{"formula": "Ni₂ScAs₇", "sg": "#64", "xc": "ML-r2SCAN+rVV10", "G [GPa]": 49}